README: all listed values are machine-learned estimates of what the stated method would give and should not be cited as calculations or measurements. Some random noise has been added.

ML-predicted r²SCAN | a single Co interstitial at an interface site in the a-Sc₀.₆La₀.₄O₁.₅/Si (001) stack (remark: an idealized interface; a learned potential made the glass) | segregation energy per dopant atom | -0.28 eV
Density functional theory with ML-predicted r²SCAN puts the energy of segregation (dopant at the optimal interface site minus dopant in the semiconductor) for Bi occupying one Ge site at an interface site in the NbPtSi/Ge (001) stack (remark: an idealized interface) at -1.77 eV.
System: substitutional Se on the Si site at the junction of HfIr₃ and Si (111) (remark: an idealized interface); functional: ML-predicted r²SCAN; segregation energy (final minus initial energy as the dopant leaves the semiconductor interior for the best interface site): -2.23 eV.
For a single Cu interstitial placed at the a-Si₀.₆Ca₀.₄O₁.₁₆N₀.₂₉-on-SiGe (001) interface (remark: an idealized interface; a learned potential made the glass), the bulk-to-interface segregation energy expected from ML-predicted r²SCAN is about -1.1 eV.
Checked the ML-predicted r²SCAN segregation energy (negative when the best interface site is more stable than a site inside the semiconductor) for the Ta_i defect at the plane of contact between BaGe₆ and Si (001) (remark: an idealized interface) and got about -1.3 eV.
